Surrogate-model predictions

Crystal, Space group, System, Functional, Complex binding energy for Nb_Hf^{+} + Sc_Hf^{0} → (Nb_Hf–Sc_Hf)^{+} (energy released on pairing) [eV]
o-HfO2, Pca21, complex formed by a Sc-for-Hf substitution and a Nb-for-Hf substitution (Sc_Hf–Nb_Hf), ML-DFT-HSE06, 0.11